crystal & symmetry & functional & phonon free energy at 200 K [meV atom⁻¹] \\
\hline
MgNiAs2O7 & P-1 & ML-r2SCAN+U & 68.5 \\
CdInVF₆ & C2 & ML-r2SCAN+U+rVV10 & 17.4 \\